Estimates, from a fitted model

Columns: ML-estimated thermal conductivity [W/(m K)]; ML-estimated shear modulus [GPa]; ML-estimated bulk modulus K [GPa]
Cs1 Cu1 I2 | 0.437 7.2 15.4
K2 Na2 Sb2 Zn1 (R3̄m) | 1.23 7.9 16.4
Rb2SnIBr5 | 0.475 6.1 12.2
Nb2Al3H14O15F3 (P-1) | 1.83 32.7 48.6
F12 Ho1 Rb3 Te1 | 0.81 12.1 23.9
S5 V2 | 3.46 24.9 40.8
Li1 S2 Y1 | 3.29 30.9 50.0
Al3 Cs2 H3 O6 Re3 S4 | 1.81 16.6 28.4